# Learned estimates of DFT results for materials that may not exist (not calculations)

ML-r2SCAN run on Nb6WSn in Amm2, orthorhombic finished: colour parameter L* = 81